Estimated by a model fitted to DFT

Task: estimate the ML-HSE06 hybrid DFT result for interstitial Cu (Cu<sub>i</sub>) diffusion in ZrHfO<sub>4</sub> (Pc, no. 7) (ordered ferroelectric, q = +1).
Answer: migration barrier 1.2 eV

Q: What does surrogate HSE06 hybrid DFT give for the Cu<sub>i</sub>–Ni<sub>i</sub> center in monoclinic HfO<sub>2</sub> (P2<sub>1</sub>/c, no. 14)?
A: The pairing energy (Cu<sub>i</sub><sup>-</sup> + Ni<sub>i</sub><sup>-</sup> ⇌ (Cu<sub>i</sub>–Ni<sub>i</sub>)<sup>2-</sup>, isolated defects minus complex) is 0.54 eV.

Task: estimate the ML-estimated HSE06 hybrid DFT result for the Mg<sub>Al</sub>–S<sub>O</sub> center in rhombohedral perovskite AlLaO<sub>3</sub>.
Answer: pairing energy (neutral defects, isolated defects minus complex) 1.12 eV

Task: estimate the ML-HSE06 hybrid DFT result for the Nb<sub>Ga</sub>–Y<sub>Ga</sub> center in wurtzite GaN (P6<sub>3</sub>mc, no. 186).
Answer: pairing energy (Nb<sub>Ga</sub><sup>0</sup> + Y<sub>Ga</sub><sup>0</sup> ⇌ (Nb<sub>Ga</sub>–Y<sub>Ga</sub>)<sup>0</sup>, isolated defects minus complex) 0.21 eV

Task: estimate the ML-HSE06 hybrid DFT result for the Si self-interstitial complexed with a vanadium interstitial in c-Si.
Answer: pairing energy (Si<sub>i</sub><sup>-</sup> + vanadium<sub>i</sub><sup>0</sup> ⇌ (Si<sub>i</sub>–vanadium<sub>i</sub>)<sup>-</sup>, isolated defects minus complex) 2.45 eV

Q: What does ML-HSE06 hybrid DFT give for the N<sub>Si</sub>–Pd<sub>Ge</sub> center in zinc-blende SiGe (chemically ordered alloy)?
A: The pairing energy (N<sub>Si</sub><sup>0</sup> + Pd<sub>Ge</sub><sup>-</sup> ⇌ (N<sub>Si</sub>–Pd<sub>Ge</sub>)<sup>-</sup>, isolated defects minus complex) is 1.3 eV.

Q: What does ML-predicted HSE06 hybrid DFT give for interstitial Fe next to interstitial Mn in bixbyite In2O3 (Ia-3)?
A: The pairing energy (Fermi level at the host's own trapped hole's level, isolated defects minus complex) is -2.82 eV.

Task: estimate the ML-estimated HSE06 hybrid DFT result for the B<sub>Ga</sub>–C<sub>Ga</sub> center in monoclinic Ga<sub>2</sub>O<sub>3</sub> (remark: shallow levels aren't counted).
Answer: (2+/+) double donor level above the valence band 0.83 eV

Task: estimate the surrogate HSE06 hybrid DFT result for the S<sub>O</sub>–Sc<sub>Al</sub> center in sapphire (Al<sub>2</sub>O<sub>3</sub>) (remark: shallow levels aren't counted).
Answer: (0/2−) transition level above the valence band 7.67 eV

Q: What does estimated HSE06 hybrid DFT give for C on Si's site next to interstitial Na in 3C-SiC (F-43m)?
A: The pairing energy (neutral defects, isolated defects minus complex) is 0.32 eV.

Task: estimate the ML-predicted HSE06 hybrid DFT result for the Cu<sub>Zr</sub>–Zn<sub>Zr</sub> center in monoclinic ZrO<sub>2</sub>.
Answer: pairing energy (Cu<sub>Zr</sub><sup>0</sup> + Zn<sub>Zr</sub><sup>0</sup> ⇌ (Cu<sub>Zr</sub>–Zn<sub>Zr</sub>)<sup>0</sup>, isolated defects minus complex) 1.12 eV

Q: What does ML-estimated HSE06 hybrid DFT give for the Li<sub>Zn</sub>–Mn<sub>i</sub> center in zincite (ZnO) (remark: shallow levels aren't counted)?
A: The (2+/+) double donor level above the valence band is 1.32 eV.